These calculated values have been blurred a little, so none is exact.

The table lists the approximate r2SCAN+rVV10 with HSE06 band edges conduction-band offset (PdS2 minus InSe) for a PdS2/InSe heterobilayer as about -0.53 eV.
The predicted Ec − EF at the interface for Hf3Rh5 in contact with Ge(100) (remark: this method failed its lab check), using approximate r2SCAN with HSE06 band edges, is 0.63 eV.
Entry for Li on Zn's site next to Li on Zn's site in wurtzite ZnO (P63mc) (remark: a level of Li_Zn(0) may be missing; Li_Zn probably holds its hole too weakly here): approximate HSE binding energy of the complex (positive = bound) for neutral pair from neutral constituents = about 0.40 eV.
Method: approximate r²SCAN; property: metastable E(1+/0) - E_VBM; structure: P on Ge's site next to interstitial H in α-quartz GeO2 (P3121) (remark: the host may rearrange around P_Ge–H_i(0)); value: about 2.7 eV.
The table lists the approximate r²SCAN lowest energy found at a separation of 3.61 Å relative to the nearest-neighbor pair (charge state +1) for Ga on Si's site next to S on C's site in 4H-SiC (P63mc) as 0.57 eV.
Property: binding energy of the complex (positive = bound) for neutral pair from neutral constituents; system: Sr on La's site next to a vacancy of La in hexagonal La2O3 (P-3m1) (remark: the host may rearrange around Sr_La–v_La(0); the host may rearrange around v_La(0)); approximate HSE value: about 1.2 eV.
In this work, the E(1+/0) - E_VBM for substitutional Si on the In site adjacent to substitutional Mg on the In site in bixbyite indium sesquioxide (Ia-3, No. 206) at the approximate r²SCAN level is about 0.56 eV.
If approximate r²SCAN is used for Vac_Ta-mediated Mn_Ta diffusion in bcc elemental tantalum (Im-3m, No. 229), the resulting vacancy formation energy (VFE) is about 2.9 eV.
For reference, the approximate r2SCAN+rVV10 with HSE06 band edges valence-band offset (In6S7 minus MoO3) for P21/m In6S7(001) on Pnma MoO3(100) is 2.75 eV.
For a system consisting of the ZnV2O6(10-1) [C2/m]/La2SiO5(010) [P2_1/c] heterojunction, the approximate r2SCAN+rVV10 with HSE06 band edges conduction-band offset (ZnV2O6 minus La2SiO5) is about -4.33 eV.
